ML estimates for materials that may not exist (not first-principles results):

GdAgSe2 in I41md, tetragonal by ML-r2SCAN+rVV10 → mean electron effective mass 0.3 electron masses
K2Sc2ZrPo6 in C2/m by ML-r2SCAN+rVV10 → mean electron effective mass 0.8 electron masses
LaAgMgTeO6 in P21, monoclinic by ML-DFT-r2SCAN → mean electron effective mass 0.5 electron masses
K2LiInMo3O12 in P21, monoclinic by ML-DFT-r2SCAN → mean electron effective mass 10 electron masses